Sn$_3$Ni$_2$Cu$_2$ in P-62m, no. 189 / ML-r2SCAN meta-GGA / absorption of a small sphere in water (700 to 1350 nm): 4.25 μm²/μm³
La2Pt3Cr4Ga in P-4m2 / ML-r2SCAN meta-GGA / absorption of a small sphere in water (700 to 1350 nm): 5.37 μm²/μm³
MgLaSi$_2$ in I4$_1$/amd, no. 141 / ML-r2SCAN meta-GGA / absorption of a small sphere in water (700 to 1350 nm): 5.14 μm²/μm³
MnSm$_2$N$_3$ in Immm, no. 71 / ML-r2SCAN meta-GGA / absorption of a small sphere in water (700 to 1350 nm): 5.67 μm²/μm³